Predictions of a model fitted to DFT for known or invented materials (not calculations).

single-layer WSe2 in contact with NiSi2 (111) | ML-r²SCAN+rVV10 with HSE06 band edges (remark: this method failed a lab check) | n-type SBH: 0.9 eV
Ca1 Li1 Mg1 S4 Y1 [P2/m, No. 10] | ML-r²SCAN+rVV10 | conduction-band effective mass: 0.5 m_e
Sr2VGa2Ni2Se10 [Cmc21] | ML-r²SCAN+rVV10 | predicted band gap: 0.0 eV
(010) Ba2 O6 Ta1 Tl1 surface [P21/c, No. 14] | ML-DFT (r2SCAN) | surface energy γ: 1.0 J/m^2